Predictions of a model fitted to DFT for known or invented materials

Within ML-r²SCAN, CuAgIn4 in I4/mcm is found to have a plasma energy ħω_p of 6.50 eV.
Within ML-r²SCAN, Ru2Ga5Al in Pbam is found to have a plasma energy ħω_p of 3.03 eV.
triclinic Ba9Nb2Mo9Ru2Pt5 in P-1 was studied in ML-r²SCAN, where its plasma energy ħω_p equals 1.86 eV.
Within ML-r²SCAN, orthorhombic Mn6Co5Pt in Immm is found to have a plasma energy ħω_p of 3.68 eV.
Within ML-r²SCAN, ScRu4Sn6 in I-42m is found to have an unscreened plasma frequency ωp from the r²SCAN functional of 1.54 eV.
Within ML-r²SCAN, Ba8SrMg2 in C2/m is found to have a plasma energy ħω_p of 1.28 eV.
tetragonal CrAg2Ni9 in P4/mmm was studied in ML-r²SCAN, where its plasma energy ħω_p equals 3.85 eV.
BaCu2Zn4 in I4/mmm was studied in ML-r²SCAN, where its plasma energy ħω_p equals 4.72 eV.
Within ML-r²SCAN, LuGe in Cmcm is found to have an unscreened plasma frequency ωp from the r²SCAN functional of 4.32 eV.
Within ML-r2SCAN+U, triclinic La4NiFe3O12 in P-1 is found to have a plasma energy ħω_p of 1.78 eV.
Within ML-r²SCAN, tetragonal V21Te6Pd7Au4Se2 in I4/mmm is found to have a plasma energy ħω_p of 1.91 eV.
tetragonal ScRh6Sb in P4/mmm was studied in ML-r²SCAN, where its plasma energy ħω_p equals 4.33 eV.
orthorhombic La3Sb4Sn4 in Immm was studied in ML-r²SCAN, where its plasma energy ħω_p equals 3.64 eV.
orthorhombic Sc6Ni5Rh in Immm was studied in ML-r²SCAN, where its plasma energy ħω_p equals 5.59 eV.
Within ML-r²SCAN, orthorhombic YbMg6Ni6 in Immm is found to have a plasma energy ħω_p of 3.39 eV.
CaMg3TaTe2Pd5 in I4/mmm was studied in ML-r²SCAN, where its plasma energy ħω_p equals 3.57 eV.
rhombohedral Mg2Cu9In in R-3m was studied in ML-r²SCAN, where its plasma energy ħω_p equals 6.33 eV.
rhombohedral Ga4PtIr2 in R-3m was studied in ML-r²SCAN, where its plasma energy ħω_p equals 5.65 eV.
Within ML-r²SCAN, cubic Th2UPt6Rh3 in Im-3m is found to have a plasma energy ħω_p of 3.23 eV.
Within ML-r2SCAN+rVV10, hexagonal Hf5ZnSb3 in P63/mcm is found to have a plasma energy ħω_p of 2.74 eV.
Within ML-r²SCAN, monoclinic Sc6MnNi3Sb4Pt2 in P21/m is found to have a plasma energy ħω_p of 1.88 eV.
Within ML-r²SCAN, tetragonal ScCuSb2 in P4/nmm is found to have a plasma energy ħω_p of 4.83 eV.
Within ML-r²SCAN, tetragonal Ti5Zn2Sn in I4/mmm is found to have a plasma energy ħω_p of 2.68 eV.
Within ML-r²SCAN, orthorhombic Y2FeSn6 in Cmmm is found to have a plasma energy ħω_p of 3.54 eV.
tetragonal CuAl2S4 in I-42m was studied in ML-r²SCAN, where its plasma energy ħω_p equals 1.92 eV.
Within ML-r²SCAN, Mo5Si in C2/m is found to have a plasma energy ħω_p of 4.63 eV.
Within ML-r2SCAN+rVV10, CaNiGe in P63/mmc is found to have a plasma energy ħω_p of 5.06 eV.
InNi9SbS7 in R-3m was studied in ML-r²SCAN, where its plasma energy ħω_p equals 2.40 eV.
rhombohedral Nd3Ga7SiSn3 in R-3m was studied in ML-r²SCAN, where its plasma energy ħω_p equals 4.13 eV.
Within ML-r²SCAN, monoclinic Ho3Cu4Sn4 in P2/m is found to have a plasma energy ħω_p of 3.29 eV.
Within ML-r²SCAN, tetragonal LiY3Ge2SbS2 in P4mm is found to have a plasma energy ħω_p of 4.02 eV.
tetragonal EuAsPF in P4/nmm was studied in ML-r²SCAN, where its plasma energy ħω_p equals 2.39 eV.